Estimated by a model fitted to DFT

film of Au(100) (Fm-3m) on Ni3Si(110) (Pm-3m) by ML-predicted r2SCAN+rVV10 -> separation work 3.27 J/m^2
film of YPt2(110) (Fd-3m) on ZrMo2(110) (Fd-3m) by ML-predicted r2SCAN+rVV10 -> separation work 4.65 J/m^2
film of Mo5Si3(110) (I4/mcm) on KLaO2(10-14) (R-3m) by ML-predicted r2SCAN+rVV10 (remark: this method failed a lab check: work of separation) -> separation work 0.97 J/m^2
film of YB6(110) (Pm-3m) on Ca3WO6(10-1) (P2_1/c) by ML-predicted r2SCAN+rVV10 (remark: this method failed a lab check: work of separation) -> separation work 2.01 J/m^2
film of Nb(110) (Im-3m) on NdCd(110) (Pm-3m) by ML-predicted r2SCAN+rVV10 -> separation work 2.72 J/m^2
film of Nb2AlC(0001) (P6_3/mmc) on CdUO4(010) (Cmmm) by ML-predicted r2SCAN+rVV10 (remark: this method failed a lab check: work of separation) -> separation work 3 J/m^2
P63/mmc PtSn(10-10) on P21/c SrBiO3(011) by ML-predicted r2SCAN+rVV10 (remark: this method failed a lab check: work of separation) -> separation work 1.39 J/m^2
film of ThGe(100) (Fm-3m) on Ru4Si3(001) (Pnma) by ML-predicted r2SCAN+rVV10 -> separation work 2.78 J/m^2
Pt(111) on a WSi2(101) (molybdenum disilicide structure) substrate by ML-predicted r2SCAN+rVV10 (remark: this method has passed no lab check, and failed one on pairs that react) -> ideal work of separation (W_sep) 4.47 J/m^2
P4/nmm PbClF(001) on P42/mnm MgH2(100) by ML-predicted r2SCAN+rVV10 -> separation work 0.3 J/m^2
film of TiSi(001) (Pnma) on CuAl2(110) (I4/mcm) by ML-predicted r2SCAN+rVV10 -> separation work 2.35 J/m^2
film of MoB(001) (I4_1/amd) on BaNbO3(100) (Pm-3m) by ML-predicted r2SCAN+rVV10 -> separation work 2.19 J/m^2
Fm-3m HfN(100) on C2/m Sc2Si2O7(110) by ML-predicted r2SCAN+rVV10 (remark: this method failed a lab check: work of separation) -> separation work 1.86 J/m^2
Fd-3m ZrMo2(111) on Pm-3m SrMnO3(111) by ML-predicted r2SCAN+rVV10 (remark: this method failed a lab check: work of separation) -> separation work 4.55 J/m^2
I-42m Cu2ZnSiTe4(001) on I4/m Ba2CaWO6(110) by ML-predicted r2SCAN+rVV10 -> separation work 1.03 J/m^2
R-3m Bi(0001) on P-3m1 AgScSe2(0001) by ML-predicted r2SCAN+rVV10 (remark: this method failed a lab check: work of separation) -> separation work 0.73 J/m^2
C2/m TaTe2(20-1) on C2/m Ni3Sn4(100) by ML-predicted r2SCAN+rVV10 -> separation work 1.41 J/m^2
film of NbN(10-10) (P-6m2) on Te4O9(0001) (R-3) by ML-predicted r2SCAN+rVV10 (remark: this method failed a lab check: work of separation) -> separation work 0.44 J/m^2
film of CoSi(100) (P2_13) on NbB(010) (Cmcm) by ML-predicted r2SCAN+rVV10 -> separation work 4.18 J/m^2
Pm-3m NiAl(110) on Fd-3m Fe3O4(100) by ML-predicted r2SCAN+rVV10 -> separation work 1.96 J/m^2
film of WC(10-10) (P-6m2) on BaHCl(101) (P4/nmm) by ML-predicted r2SCAN+rVV10 (remark: this method failed a lab check: work of separation) -> separation work 0.9 J/m^2
Cr(110) on a MoSi2(001) (molybdenum disilicide structure) substrate by ML-predicted r2SCAN+rVV10 (remark: this method has passed no lab check, and failed one on pairs that react) -> ideal work of separation (W_sep) 4.03 J/m^2
film of TaO2(110) (P4_2/mnm) on TaSb2(20-1) (C2/m) by ML-predicted r2SCAN+rVV10 -> separation work 0.97 J/m^2
P42/mnm MgF2(100) on I4/mmm Rb2CaH4(001) by ML-predicted r2SCAN+rVV10 -> separation work 0.29 J/m^2